Estimates, from a fitted model

Each compound, then its ML-estimated high-frequency dielectric constant
Rb0.25Cs0.75F: 2.18
O1.9346Y0.24Zr0.76: 4.52
Cs3Li2Cl5: 2.59
Bi2CoMnO6: 6.8
HgAs2S4: 7.7
BeMo2Se5: 11.2
B0.006In0.994As: 12.4
KLuSe2: 5.0
zirconium nitride fluoride: 5.2
BiCaLaO4: 4.79
RbGd6GaS11: 6.2
Ga2Pb3Br12: 4.36
K4Al6Ge3O17: 2.52
Mg0.52Fe0.48O: 3.89
FeTeCl: 8.1